According to ML-r2SCAN, Ba3Zr on an a-SiO2 substrate (remark: a learned potential made the glass; this method failed a lab check) has an effective workfunction Φ_eff of 2.8 eV. According to ML-r2SCAN, Mo3Lu on an a-HfO2 substrate, with 7 interfacial O atoms per nm² (remark: a learned potential made the glass; this method failed a lab check) has an effective workfunction Φ_eff of 3.7 eV. According to ML-r2SCAN, W3Pb on amorphous ZrO2 (remark: a learned potential made the glass; this method failed a lab check) has an effective workfunction Φ_eff of 4.3 eV. At the ML-r2SCAN level, Zr3Co on amorphous HfO2 (remark: a learned potential made the glass; this method failed a lab check) shows an effective workfunction Φ_eff of 3.5 eV. At the ML-r2SCAN level, Sc3Mo on amorphous ZrO2 (remark: a learned potential made the glass; this method failed a lab check) shows an effective workfunction Φ_eff of 3.6 eV. At the ML-r2SCAN level, AlNb on amorphous Al2O3 with 2 O/nm² between them (remark: a learned potential made the glass; this method failed a lab check) shows an effective workfunction Φ_eff of 4.0 eV. At the ML-r2SCAN level, Sc3Nb on an a-ZrO2 substrate (remark: a learned potential made the glass; this method failed a lab check) shows an effective workfunction Φ_eff of 3.6 eV. According to ML-r2SCAN, crystalline Ta3ZrN4 on amorphous HfSiO4 (remark: a learned potential made the glass; this method failed a lab check) has an effective workfunction Φ_eff of 4.8 eV.